Estimates, from a fitted model

# ML-estimated bandgap [eV]; ML-estimated Debye temperature θ_D [K]; ML-estimated average atomic volume [Å^3]; ML-estimated Young's modulus [GPa]
KLa$_{3}$Na$_{4}$Si$_{3}$Te$_{13}$: 1.8 159 33.1 29
Zr$_{0.56}$Ti$_{0.44}$S$_{3}$: 1.4 315 19.41 66
Mo$_{0.95}$W$_{0.05}$O$_{3}$: 2.8 391 13.10 90
SrHf$_{0.9}$Ti$_{0.1}$O$_{3}$ (space group Pm$\bar{3}$m, cubic): 4.8 490 13.48 250
CrNaSe$_{8}$Si$_{3}$: 1.6 196 25.2 33
LiReSeO6: 3.4 277 12.97 52
B$_{3}$CsP$_{2}$S$_{10}$: 3.5 228 23.2 26
Fe$_{1.63}$In$_{0.37}$Se$_{3}$ (space group R$\bar{3}$c, rhombohedral): 0.37 255 20.4 72
Nb$_{0.95}$Re$_{0.05}$Se$_{2}$Cl$_{2}$: 1.2 202 23.8 40
Cs$_{12}$In$_{4}$S$_{18}$Sn$_{3}$: 3.0 150 34.0 22
CaMgOS: 4.8 486 16.52 120
Cs0.95Li0.05IO2F2: 4.5 160 20.0 22
NiGa$_{2}$S$_{3.8}$Se$_{0.2}$: 1.5 277 19.62 64
RbTbSiS4: 3.6 228 25.6 39
CdCuSbTe3: 0.64 166 29.1 40
MnN$_{2}$Zr: 1.5 540 11.38 260
Cs0.6Rb2.4Tb2DyTe6: 2.1 165 37.7 41
Ba4Al2MnSb2Te11: 0.80 165 34.3 40
CaGaO$_{2}$: 3.9 434 13.74 120
Cs2PdBr4F2: 1.6 120 30.3 15
Ag$_{12}$As$_{3.25}$B$_{0.75}$S$_{13}$ (space group I$\bar{4}$3m, cubic): 2.0 146 20.8 22
BrDyO$_{4}$W: 3.3 253 17.58 72
BaO$_{6}$TeZr: 4.0 361 15.75 110
Zn$_{0.14}$Cd$_{0.86}$In$_{2}$Se$_{4}$: 1.7 189 28.0 43